Machine-learning estimates, not calculations

Compound  Symmetry  System  Functional  Result
4H-SiC  -  first-neighbour pair formed by Cl occupying one C site and one Lu atom in place of a host Si atom  ML-HSE06  binding energy (positive if they attract) (Cl_C(-1) + Lu_Si(-1) → Cl_C–Lu_Si(-2)) 0.85 eV
wurtzite GaN  P63mc  vacancy of Ga next to interstitial vanadium (V, which isn't a vacancy)  ML-HSE  binding energy of the complex for (V_Ga-vanadium_i) (q = +1) from V_Ga (q = -1) + vanadium_i (q = +2) (> 0 is attractive) 5.1 eV